Q: What does ML-r2SCAN+U give for lanthanum nickel oxide (La2Ni3O8) (C2)?
A: The Fröhlich coupling constant α for electrons is 2.36.

Task: estimate the ML-DFT-HSE06 result for potassium cobalt oxide (K10Co4O9) (Pma2).
Answer: predicted minimum direct energy gap 3.16 eV

Task: estimate the ML-DFT-r2SCAN result for Ba6Sr12Ca intermetallic (R-3).
Answer: DOS at the Fermi level (SOC included) 0.91 per eV per atom

Q: What does ML-r2SCAN+rVV10 with HSE06 band edges give for Rh2O3(100) with a tetragonal ZrO2(001) overlayer?
A: The CBM of ZrO2 relative to Rh2O3 is 0.98 eV.

Q: What does ML-r2SCAN+U shifted to the HSE06 gap give for CuO12P3V2 (C2)?
A: The Δn (long-wavelength limit) is 0.222.

Q: What does ML-r2SCAN+U shifted to the HSE06 gap give for GeNiO3 (P21/m)?
A: The predicted absorption onset energy minus bandgap is 0.590 eV.

Task: estimate the ML-DFT-r2SCAN result for Sr2CoAgIn intermetallic (P4/mmm).
Answer: lowest plasmon energy ħω_pl 9.6 eV

Task: estimate the ML-DFT-r2SCAN result for YSc2Cr intermetallic (Immm).
Answer: unscreened plasma energy (minimum over polarisation directions) 1.81 eV

Q: What does ML-r2SCAN+rVV10 give for ordered GeSe0.5Te0.5 (P21/m)?
A: The maximum phonon wavenumber is 211 cm^-1.

Task: estimate the ML-r2SCAN + SOC result for magnesium cadmium titanium oxide (MgCdTiO4) (Imma).
Answer: VB spin-splitting coefficient α 0.0000 eV Å

Task: estimate the ML-DFT-r2SCAN result for strontium nickel aluminum nitride (Sr2NiAlN3) (Pca21).
Answer: predicted minimum direct energy gap 0.96 eV

Task: estimate the ML-DFT-r2SCAN result for amorphous Ti91B9 (remark: a learned potential made the glass).
Answer: CN_avg 11.9